Compound & Symmetry & Case & Method & Remark & Result \\
\hline
SrYZn4Ag2 & C2/m & - & ML-r²SCAN & - & shear modulus 21.8 GPa \\
Ca2SrMg2P4 & C2/m & - & ML-r²SCAN+rVV10 & - & shear modulus 35.8 GPa \\
crystalline WNb on amorphous Al2O3 with 2 O/nm² between them & - & - & ML-r²SCAN & a learned potential made the glass & unrelaxed work of separation 2.44 J/m² \\
TiGe & Cmcm & (111) slab & ML-RPBE & - & adsorption energy of OH by RPBE -0.73 eV \\
dicobalt silicide (001)/thallium bromide (110) interface & - & - & ML-r²SCAN+rVV10 with HSE06 band edges & this method failed a lab check & electron barrier 0.17 eV \\
TiPt4Zn2Al & P4/mmm & (111) surface & ML-GGA-PBEsol & - & surface energy 1.85 J/m2 \\
BaZnGaF7 & P21/c & sulfur on the fluorine site & ML-r²SCAN with HSE06 band edges & further charges may be stable & transition level above valence band (+1/0) 2.90 eV \\
LaRh & Pnma & - & ML-r²SCAN & - & plasma frequency 2.10 eV \\
Fe3Pb & Pmmn & (010) slab & ML-GGA-PBEsol & - & surface energy 0.91 J/m2 \\
Cs9La3SnPtI24 & P42/m & - & ML-r²SCAN+rVV10 & - & hole mass 4.1 m_e \\
Cd2PdO4 & Pbam & - & ML-r²SCAN & - & predicted band gap 0.84 eV \\
non-crystalline Mg0.57Si0.26Y0.17Ox & - & - & ML-r²SCAN & a learned potential made the glass & formation energy -3.09 eV/atom \\
potassium metatitanate & Cmcm & chlorine on the oxygen site & ML-r²SCAN with HSE06 band edges & further charges may be stable & transition level above valence band (+1/0) 3.87 eV \\
indium & I4/mmm & isolated Hf solute atom & ML-r²SCAN & - & heat of solution from its element 0.12 eV \\
Gd2MoO6 & I41/acd & gadolinium vacancy & ML-r²SCAN with HSE06 band edges & further charges may be stable & transition level above valence band (+1/0) 1.19 eV \\
titanium(10-11)/monolayer tin monosulfide contact & - & - & ML-r²SCAN+rVV10 & - & unrelaxed work of separation 4.85 J/m² \\